Predictions of a model fitted to DFT for real and hypothetical materials (not simulated directly).

Task: estimate the ML-r2SCAN+rVV10 result for orthorhombic HoAsSe(121) [Pnma].
Answer: γ_surf 0.9 J m-2

Q: What does ML-HSE06 give for the (10-1) surface of BaZn2Al2N4 [P21/m] (from the bulk band edges)?
A: The ionization potential is 3.3 eV.

Task: estimate the ML-HSE06 result for Na2LiTaS4 [P-42m].
Answer: estimated bandgap energy 4.0 eV

Q: What does ML-r2SCAN give for amorphous Sb76La24 oxynitride with 30% N (remark: a learned potential made the glass)?
A: The energy of formation per atom is -1.7 eV atom⁻¹.

Task: estimate the ML-HSE06 + SOC result for an InAs/GaAs0.5Sb0.5 heterostructure, coherently strained to (110)-oriented GaAs (remark: this method failed a lab check).
Answer: CBO (GaAs0.5Sb0.5 relative to InAs) 0.7 eV

Q: What does an ML model of a dielectric-dependent hybrid + SOC give for PbTiO3/BaTi0.5Ge0.5O3 on NdScO3(001) (remark: this method failed a lab check)?
A: The CBO (BaTi0.5Ge0.5O3 relative to PbTiO3) is 0.8 eV.

Q: What does ML-r2SCAN with HSE06 band edges give for a N-for-Si substitution in tetragonal ordered CaMgGe0.5Si0.5 [P4mm] (remark: further charges may be stable)?
A: The ε(+/0) − E_v is 0.4 eV.

Q: What does ML-r2SCAN give for monoclinic MgAg4 [P21/m]?
A: The heat of formation is -0.1 eV atom⁻¹.

Q: What does ML-r2SCAN give for amorphous As45Mg41Ta14 oxide (remark: a learned potential made the glass)?
A: The energy of formation per atom is -2.5 eV atom⁻¹.

Task: estimate the ML-r2SCAN result for rhombohedral CdTl4Be3Cl3F9 [R3].
Answer: ε_s 16

Task: estimate the ML-r2SCAN result for cubic GaCuAgSc [F-43m].
Answer: ħω_p 4.9 eV

Task: estimate the ML-r2SCAN on a learned potential's paths result for O hopping between interstitial positions in monoclinic Pb6C3O2 [C2/m] (path: the easiest).
Answer: migration energy ΔE_m 0.8 eV

Task: estimate the ML-HSE06 result for orthorhombic CuBiSe2(110) [Pnma] (from the bulk band edges).
Answer: ionization potential 5.3 eV

Task: estimate the ML-r2SCAN+rVV10 result for Si (111) (Fd-3m) covered by Ta2B (001) (I4/mcm), coincidence cell 4 (remark: this method failed a lab check).
Answer: separation work 4.1 J m-2

Q: What does ML-r2SCAN+rVV10 with HSE06 band edges give for I4/mmm SrO2(001) on P212121 BeO2H2(011)?
A: The VBO (SrO2 relative to BeO2H2) is 2.3 eV.

Q: What does ML-r2SCAN with HSE06's shift give for a-La0.63Nb0.22Si0.15O1.8 (remark: a learned potential made the glass; this method failed a lab check)?
A: The estimated E_g (Tauc) is 4.8 eV.

Task: estimate the ML-r2SCAN result for Fe0.45Co0.38B0.17 amorphous alloy (remark: a learned potential made the glass).
Answer: ΔE_form 0.0 eV atom⁻¹

Task: estimate the ML-HSE06 result for orthorhombic ordered Sr0.75Ca0.25S [Cmmm].
Answer: estimated bandgap energy 3.5 eV

Q: What does ML-r2SCAN+rVV10 give for tetragonal ordered Ga0.2Al0.8As [P-4]?
A: The bulk modulus K is 78 GPa.

Q: What does ML-r2SCAN give for monoclinic PdNdLiO3 [C2/m] (remark: 4f levels left out)?
A: The estimated bandgap energy is 0.8 eV.

Q: What does ML-r2SCAN+rVV10 give for hexagonal GeS2 [P63mc]?
A: The bulk modulus K is 43 GPa.

Q: What does ML-r2SCAN with HSE06 band edges give for LaPb3 on ZnS(001) (remark: this method failed a lab check)?
A: The Φ_Bn is 0.9 eV.

Task: estimate the ML-r2SCAN+rVV10 with HSE06 band edges result for LuVO4 (100) (I41/amd) grown on Ba2NF (0001) (R-3m).
Answer: VBO (LuVO4 relative to Ba2NF) -3.8 eV

Task: estimate the ML-r2SCAN+rVV10 result for monoclinic Hg3SiTe2F6 [C2/m].
Answer: hole mass 1.1 m_0